Machine-learning estimates, not calculations

Compound & Case & Theory & Result \\
\hline
monoclinic hafnium dioxide & $\mathrm{Sn_{Hf}}$–$\mathrm{Se_{O}}$ center & ML-predicted HSE06 & binding energy (positive if they attract) (between neutral defects) 0.61 eV \\
alpha-aluminium oxide & $\mathrm{F_{O}}$–$\mathrm{Br_{O}}$ center & ML-HSE06 & binding energy (positive if they attract) (between neutral defects) 2.43 eV \\
alpha-germanium & $\mathrm{Na_{i}}$–$\mathrm{Ba_{Ge}}$ center & surrogate HSE06 & binding energy (positive if they attract) (Ba_Ge(-2) + Na_i(+1) → Ba_Ge–Na_i(-1)) 0.8 eV \\